formula & space group & case & functional & remark & result \\
\hline
Si(110)–Y2Au interface, with Ga segregated at the interface & - & - & ML-r2SCAN with HSE06 band edges & this method failed a lab check & Schottky barrier height for electrons 0.4 eV \\
a-Nb2Zr2O9/GaN interface & - & - & ML-r2SCAN with hybrid band edges & a learned potential made the glass; this method failed a lab check & conduction band offset (Nb2Zr2O9 minus GaN) 0.9 eV \\
cubic OsSi (osmium monosilicide) & P213, #198 & (1 0 0) facet, from the bulk band edges & ML-r²SCAN & - & ionisation energy 4.8 eV \\
trigonal yttrium silver phosphide YAg2P2(10-11) surface & P-3m1, #164 & - & ML-r²SCAN & - & electron work function 4.5 eV \\
AgTaO3/SrTiO3 heterojunction, coherently strained to (001)-oriented Sr0.5Pb0.5Zr0.25Sn0.75O3 & - & - & an ML model of a dielectric-dependent hybrid + SOC & this method failed a lab check & conduction band offset ΔEc (positive if lower in AgTaO3) -0.2 eV \\
RhTe2/Sb2Te3 monolayer junction & - & - & ML-r2SCAN+rVV10 & - & unrelaxed interfacial cleavage energy 0.4 J/m^2 \\
tetragonal Ca2MnIr3Sn4 intermetallic & P-4m2, #115 & Ir and Mn on each other's sites, charge: 0 & ML-r²SCAN & - & antisite pair formation energy (nearby sites) 0.0 eV \\
Zn(10-10)/GaS monolayer junction & - & - & ML-r2SCAN+rVV10 with HSE06 band edges & this method failed a lab check & Schottky barrier height for electrons 0.7 eV \\
hexagonal Ti5In intermetallic & P-62m, #189 & - & ML-r²SCAN & - & plasma frequency 2.3 eV \\
orthorhombic calcium gold germanide Ca8Au3Ge12 & Amm2, #38 & neutral point defect V_Ca, calcium chemical potential at its upper limit & ML-r²SCAN & - & E_form 3.1 eV \\
cubic PdSb2 (palladium diantimonide) & Pa-3, #205 & - & ML-r²SCAN & - & bulk modulus B 96 GPa \\
orthorhombic BaTi4O9 (BT4) & Pmmn, #59 & point defect Cl_O & ML-r2SCAN with HSE06 band edges & further charges may be stable & (1+/0) level relative to the valence band maximum 3.8 eV \\
tetragonal silver aluminum oxide Ag8Al8O27 & I-4, #82 & - & ML-r2SCAN+U & - & bulk modulus B 126 GPa \\
melt-quenched amorphous In11Nb89 & - & - & ML-r2SCAN+rVV10 & a learned potential made the glass & mass density (ρ) 8.2 g/cm³ \\
trigonal GeV4Te7(0001) surface & P-3m1, #164 & - & ML-r2SCAN+rVV10 & - & E_surf 0.2 J/m^2 \\
AgSbO3/Ba0.5Pb0.5TiO3 on SrSn0.25Ti0.75O3(001) & - & - & an ML model of a dielectric-dependent hybrid + SOC & this method failed a lab check & conduction band offset ΔEc (positive if lower in AgSbO3) 1.9 eV \\